aluminum antimonide–In0.0625Ga0.9375As0.0625Sb0.9375 heterointerface on GaSb(001); ML-HSE06+SOC (remark: this method failed a lab check); electron barrier from AlSb into In0.0625Ga0.9375As0.0625Sb0.9375: -0.6 eV